Estimated by a model fitted to DFT

formula  method  work of separation per unit area [J m⁻²]
MnF₂(100) on an AgCl(110) substrate  ML-estimated r2SCAN+rVV10  0.4